a-Sc0.49Y0.31Al0.2O1.5 by ML-HSE06 (remark: a learned potential made the glass) → estimated gap with tail states 5.1 eV
amorphous germanium titanium oxynitride (Ti/(Ge+Ti) = 0.46, N/(N+O) = 0.4) by ML-HSE06 (remark: a learned potential made the glass) → estimated gap with tail states 3.0 eV
amorphous silicon scandium oxynitride (Sc/(Si+Sc) = 0.08, N/(N+O) = 0.21) by ML-HSE06 (remark: a learned potential made the glass) → estimated gap with tail states 4.6 eV
a-Te0.53Si0.37Ge0.1 by ML-r2SCAN+D3 (remark: a learned potential made the glass) → estimated gap without tail states 1.3 eV
a-S0.64As0.2Al0.16 by ML-r2SCAN+D3 (remark: a learned potential made the glass) → estimated gap without tail states 2.1 eV
amorphous La61Sc32Al7 oxynitride with 17% N by ML-HSE06 (remark: a learned potential made the glass) → estimated gap with tail states 3.7 eV
amorphous silicon strontium oxynitride (Sr/(Si+Sr) = 0.36, N/(N+O) = 0.4) by ML-HSE06 (remark: a learned potential made the glass) → estimated gap with tail states 4.0 eV
a-Si0.68La0.21Al0.11O1.84 by ML-HSE06 (remark: a learned potential made the glass) → estimated gap with tail states 5.8 eV
a-Si0.88Ti0.12Ox by ML-r²SCAN (remark: a learned potential made the glass) → estimated gap with tail states 4.0 eV
amorphous Si69La20Al11 oxynitride with 26% N by ML-HSE06 (remark: a learned potential made the glass) → estimated gap with tail states 4.5 eV
amorphous Sb78Sc17Y5 oxynitride with 40% N by ML-r²SCAN (remark: a learned potential made the glass) → estimated gap with tail states 2.0 eV
a-Ti0.74Si0.22Sr0.04O1.96 by ML-r²SCAN (remark: a learned potential made the glass) → estimated gap with tail states 2.9 eV
amorphous Al40Ge40La20 oxide by ML-r²SCAN (remark: a learned potential made the glass) → estimated gap with tail states 3.9 eV
a-S0.57Ge0.34As0.09 by ML-r2SCAN+D3 (remark: a learned potential made the glass) → estimated gap without tail states 2.0 eV
amorphous Si69Al28Ta3 oxynitride with 17% N by ML-HSE06 (remark: a learned potential made the glass) → estimated gap with tail states 4.7 eV
amorphous silicon magnesium titanium oxynitride (Mg/(Si+Mg+Ti) = 0.28, Ti/(Si+Mg+Ti) = 0.15, N/(N+O) = 0.22) by ML-HSE06 (remark: a learned potential made the glass) → estimated gap with tail states 3.4 eV
a-Mg0.48Al0.39Ta0.13O1.39 by ML-r²SCAN (remark: a learned potential made the glass) → estimated gap with tail states 4.0 eV
a-Mg0.7Si0.23Ca0.07O1.23 by ML-HSE06 (remark: a learned potential made the glass) → estimated gap with tail states 4.9 eV
a-S0.59Te0.27Ga0.14 by ML-r2SCAN+D3 (remark: a learned potential made the glass) → estimated gap without tail states 1.1 eV
amorphous N59Si41 oxynitride with 17% N by ML-r²SCAN (remark: a learned potential made the glass) → estimated gap with tail states 2.8 eV
amorphous aluminum silicon oxynitride (Si/(Al+Si) = 0.48, N/(N+O) = 0.32) by ML-HSE06 (remark: a learned potential made the glass) → estimated gap with tail states 4.4 eV
a-Ga0.62Sr0.3Si0.08O1.39 by ML-r²SCAN (remark: a learned potential made the glass) → estimated gap with tail states 3.5 eV
a-S0.48Te0.33Sb0.19 by ML-HSE06 (remark: a learned potential made the glass) → estimated gap without tail states 1.5 eV
a-S0.49Ge0.28Sb0.12Se0.11 by ML-r2SCAN+D3 (remark: a learned potential made the glass) → estimated gap without tail states 2.0 eV
amorphous Si80Al20 oxynitride with 18% N by ML-r²SCAN (remark: a learned potential made the glass) → estimated gap with tail states 4.1 eV
a-La0.73Si0.27O1.64 by ML-HSE06 (remark: a learned potential made the glass) → estimated gap with tail states 5.3 eV
a-Se0.39As0.37Te0.14Sb0.1 by ML-HSE06 (remark: a learned potential made the glass) → estimated gap without tail states 1.8 eV
a-Te0.51Si0.26Ge0.23 by ML-HSE06 (remark: a learned potential made the glass) → estimated gap without tail states 1.5 eV
amorphous silicon tantalum aluminum oxynitride (Ta/(Si+Ta+Al) = 0.26, Al/(Si+Ta+Al) = 0.19, N/(N+O) = 0.35) by ML-r²SCAN (remark: a learned potential made the glass) → estimated gap with tail states 2.6 eV
a-Si0.79Ta0.21O2.1 by ML-r²SCAN (remark: a learned potential made the glass) → estimated gap with tail states 4.3 eV
a-Si0.38Al0.37Ta0.25O1.94 by ML-HSE06 (remark: a learned potential made the glass) → estimated gap with tail states 5.0 eV
a-Te0.55Sb0.25Ga0.11Ge0.09 by ML-HSE06 (remark: a learned potential made the glass) → estimated gap without tail states 1.3 eV